Surrogate-model predictions

[ML-predicted HSE06] c-Si, Sn occupying one Si site adjacent to interstitial Mn (remark: shallow levels aren't counted): +2/+1 level relative to the VBM = 0.34 eV